Surrogate-model predictions

MnIr (112)/lithium chloride (100) stack / surrogate r²SCAN+rVV10 (remark: this method failed a lab check: work of separation) / work of separation per unit area: 0.59 J/m^2